In place of calculations or measurements, all entries below give a machine-learned model's estimate of what the named method would yield. Some random noise has been added.

The ML-predicted r²SCAN prediction for the solute segregation energy (energy with the dopant at its preferred interface site less that with it in the semiconductor) of substitutional Ga sitting between the Pt2Ga3 film and the Ge(100) surface (remark: an idealized interface) is about -0.5 eV.
Next is the interface between In(101) and Mo2N(100) (anti-anatase structure) containing 3.0 S atoms per square nanometre (remark: not checked against measurements), where ML-predicted r²SCAN puts the relaxed work of separation (cost per unit area of detaching the film, with the impurity on the more favourable face) at about 0.5 J m-2.
In this work, the binding energy (energy released on pairing) for neutral pair from neutral constituents for Ca on Ge's site next to interstitial Zr in zinc-blende SiGe (F-43m, an ordered alloy) at the ML-predicted HSE06 level is 2.6 eV.
Question: For a defect pair of palladium on a lattice site and interstitial ruthenium in α-germanium, what is the E_bind for neutral pair from neutral constituents (energy cost of separating the pair) in ML-predicted HSE06? Answer: about 1.6 eV.
